Machine-learning estimates, not calculations

Task: estimate the ML-predicted hybrid DFT (HSE06) result for P on O's site next to Si on Ga's site in beta-Ga2O3 [C2/m] (remark: shallow levels aren't counted).
Answer: trap level E_t − E_v (0/2+) 2.13 eV